Machine-learning estimates, not calculations

ML-estimated r2SCAN+rVV10 predicts that the tetragonal SrGa₄(103)/monoclinic Ga₂O₃(100) interface (remark: this method failed a lab check: work of separation) has a work of separation of 0.6 J/m².